Machine-learning estimates for real and hypothetical materials (not calculations)

When NiGe2Se4 [#111] is calculated with ML-r²SCAN+rVV10, the Young's modulus is 55 GPa.